A fitted model's guesses (not first-principles results):

SnIn2Pd4Ba (space group R-3m) by ML-DFT-r2SCAN => v_F,rms 6.89 ×10⁵ m/s